Estimated by a model fitted to DFT

A beryllium vacancy next to vanadium at an interstitial site in wurtzite BeO in P6_3mc was studied in estimated HSE, where its binding energy of the complex (positive = bound) for neutral pair from neutral constituents equals 11.93 eV.

A La atom occupying an In site next to a S atom occupying an O site in cubic In2O3 was studied in ML-estimated HSE06 (remark: shallow levels aren't counted), where its position of the +4/+2 level above the VBM equals 0.9 eV.